# Machine-learning estimates for possibly hypothetical materials (not simulated directly)

ML-r2SCAN+U shifted to the HSE06 gap gives triclinic B8 Li3 Mn3 Ni8 O26 [P-1] an α_dir(589 nm) of 0 per μm.